Machine-learning estimates.

crystal	space group	case	functional	remark	result
PbHfO₃/BaHf₀.₇₅Sn₀.₂₅O₃, pseudomorphic on KNb₀.₇₅Sb₀.₂₅O₃(001)	-	-	an ML model of a dielectric-dependent hybrid + SOC	this method failed a lab check	valence band lineup (PbHfO₃ measured from BaHf₀.₇₅Sn₀.₂₅O₃) 1.17 eV
tetragonal MgPd₂O₄	I4₁/a	Mgᵢ diffusion, ion charge: 2, path: the easiest	ML-r²SCAN+U on a learned potential's paths	-	barrier height for migration 0.74 eV